Machine-learning estimates (not first-principles results):

[ML-r2SCAN+rVV10 with HSE06 band edges] 1L-α-In2Se3 (octahedral In down) in contact with Mo(100) (remark: this method failed a lab check): φ_Bn = 0.05 eV
[ML-r2SCAN+rVV10] La2Si2O7(100) [P2_1/c] on top of KN3(112) [I4/mcm] (remark: this method failed a lab check): W_sep = 0.77 J m-2
[ML-r2SCAN with hybrid band edges] a-Ta0.8Zr0.2O2.4 on top of SiGe (remark: a learned potential made the glass; this method failed a lab check): CBM of the insulator relative to the semiconductor = 1.04 eV
[ML-r2SCAN meta-GGA] NiSb on top of Si(001), with P segregation: interfacial energy = 0.67 J m-2
[ML-r2SCAN+rVV10 with HSE06 band edges] P63/mmc VP(10-10) on R-3 CaPdF6(01-12) (remark: this method failed a lab check): φ_Bn = 0.84 eV
[ML-r2SCAN+rVV10] NbTi2Te2 (Pnma): bulk modulus K = 49.8 GPa
[ML-RPBE] BeAl4As4Se (R3m), (11-20) surface: RPBE adsorption energy of CO = -0.55 eV
[ML-r2SCAN meta-GGA] Ca3Li4I10 (P-1), (001)-oriented surface: IP = 6.97 eV